ML-r2SCAN+rVV10 predicts that a-Si–Na–Ba–O (23.7 at.% Si, 8.5 at.% Na, 8 at.% Ba and 59.8 at.% O) (remark: a learned potential made the glass) has a density of 3.2 g/cm3.

ML-r2SCAN+rVV10 gives the Ag(111)/1L-h-BN junction an unrelaxed separation energy per unit area of 0.4 J m⁻².

ML-r2SCAN+U predicts that Cu and Si on each other's sites in CuSi2O5 (P2/m) (charge: 0) has a formation energy of a close antisite pair of 3.3 eV.

ML-RPBE predicts that the (0001) surface of Mg2ZrRh3 (P-3m1) has an adsorption energy of atomic carbon at the GGA-RPBE level of 2.2 eV.

ML-r²SCAN gives beta-HfB2O5 a clamped-ion permittivity ε_∞ computed with the r2SCAN functional of 3.8.

ML-r²SCAN gives Br in Cu at 800 K a free energy change per solute atom on segregation from the bulk to grain boundaries of -1.1 eV.

ML-r2SCAN+rVV10 with HSE06 band edges gives P4/nmm BiOBr(001) on F-43m InP(110) a valence band offset (BiOBr relative to InP) of -2.4 eV.

ML-r2SCAN with HSE06 band edges predicts that a Pb-for-Bi substitution in triclinic AgBi3O2(PO4)2 (P1) (remark: further charges may be stable) has an E(-/0) - E_VBM of 1.0 eV.